# Neural-network predictions for real and hypothetical materials (not first-principles results)

| compound | symmetry | case | theory | result |
|---|---|---|---|---|
| Cd<sub>5</sub>O<sub>9</sub>SiSn | No. 167 | - | ML-r2SCAN | cohesive energy 4.1 eV per atom |
| Ca2PtAg | P21/m | - | ML-r2SCAN | spectral width of the indefinite-permittivity range 0.00 eV |
| BaCa<sub>2</sub>Zn<sub>2</sub> | No. 65 | - | ML-r2SCAN | lowest plasmon energy ħω_pl 9 eV |
| Y8Ti5CrGa2Co12 | P-3m1 | - | ML-r2SCAN | elastic modulus 111 GPa |
| ScSn<sub>6</sub>Zn<sub>6</sub> | No. 191 | - | ML-r2SCAN | imaginary part of the interband dielectric function at 0.75 eV 90 |
| Na3TlS3 | C2/m | - | ML-r2SCAN+rVV10 | splitting between the lowest and second-lowest conduction bands 0.8 eV |
| TaRhPd3 | C2/c | - | ML-r2SCAN | reflectance at 450 nm 59 % |
| F<sub>8</sub>Gd<sub>3</sub>Li<sub>2</sub>O<sub>6</sub>SbTl<sub>2</sub> | No. 2 | 300 K | ML-r2SCAN | off-diagonal contribution to lattice thermal conductivity in percent 30 |
| CaGe<sub>2</sub>O<sub>5</sub> | No. 63 | - | ML-r2SCAN | density 4.9 g/cm^3 |
| C<sub>2</sub>Hf<sub>3</sub>Si | No. 194 | - | ML-r2SCAN | electronic DOS g(E<sub>F</sub>) 0.26 per eV per atom |
| In<sub>2</sub>NNaS<sub>2</sub> | No. 164 | - | ML-DD-r2SCANH with spin-orbit coupling | offset of the lowest direct gap above the band gap computed with DD-r²SCANH 0.01 eV |
| FeGa<sub>3</sub>La<sub>3</sub>N<sub>2</sub> | No. 189 | - | ML-r2SCAN | electronic DOS g(E<sub>F</sub>) 0.33 per eV per atom |